# A fitted model's guesses for real and hypothetical materials (not calculations)

Calculations on CuZnAuSiS4 (space group I-4) with ML-r²SCAN+rVV10 yield a ΔH_f of -0.53 eV atom⁻¹. Calculations on Ba in dilute solid solution in cubic Ni (space group Fm-3m, No. 225) with ML-r²SCAN yield a heat of solution with respect to the pure elemental solute of 5.00 eV. Calculations on orthorhombic Ag2ZnF4 (space group Pbam, No. 55) with ML-r²SCAN yield an ε(0) of 9.7. With ML-r²SCAN, we obtain for Ge in dilute solid solution in bcc Mg a heat of solution with respect to the pure elemental solute of -0.24 eV. With ML-HSE06+SOC, we obtain for Al0.625Ga0.375As0.125P0.875/GaAs on AlAs(001) (remark: this method failed a lab check) a VBO (Al0.625Ga0.375As0.125P0.875 − GaAs) of -0.61 eV. With ML-r²SCAN+rVV10 with HSE06 band edges, we obtain for P42/nmc ZrO2(100) on Fm-3m PrN(100) (remark: 4f levels left out) a VBO (ZrO2 − PrN) of -2.63 eV. With ML-r²SCAN, we obtain for monoclinic BaSr2Ag2 (001) (space group P21/m, No. 11) a specific surface energy of 0.41 J m-2. Calculations on tetragonal YRu4Sn6 (space group I-42m, No. 121) with ML-r²SCAN yield a predicted bandgap of 0.00 eV. Calculations on a N-for-O substitution (NO) in trigonal ordered Mg0.125Zn0.875O (space group P3m1, No. 156) (growth conditions giving the lowest defect formation energy) with ML-r²SCAN with HSE06 band edges (remark: further charges may be stable) yield a ΔH_f (E_F = E_VBM + E_g/2) of 2.43 eV. Calculations on Cu on Zn's site in Mg3ZnO4 (space group Pmmm) with ML-DD-RSH-CAM (remark: further charges may be stable) yield an ε(+1/0) − E_v of 2.12 eV. Calculations on triclinic Al8GeMo3O23 (space group P1, No. 1) with ML-r²SCAN yield a hole mass of 6.8 m_e. With ML-HSE, we obtain for orthorhombic Sr4PNSe (110) (space group Cmcm, No. 63) (from the bulk band edges) a VBM depth below vacuum of 2.18 eV. With ML-r²SCAN, quasi-harmonic to first order, we obtain for tetragonal ZnPd4 (space group P4/mmm, No. 123) a mean linear thermal expansion coefficient at room temperature from r2SCAN of 13.3 ppm/°C. With ML-r²SCAN, we obtain for amorphous W0.34Si0.29B0.2Zr0.17O1.288N0.635 (remark: a learned potential made the glass) a static dielectric constant of 10.9. Calculations on Si in dilute solid solution in cubic In (space group Pm-3n, No. 223) with ML-r²SCAN yield a heat of solution with respect to the pure elemental solute of 1.06 eV. Calculations on amorphous AlNbO4 in contact with InGaP2 with ML-r²SCAN with hybrid band edges (remark: a learned potential made the glass; this method failed a lab check) yield a CBO (AlNbO4 − InGaP2) of 1.15 eV.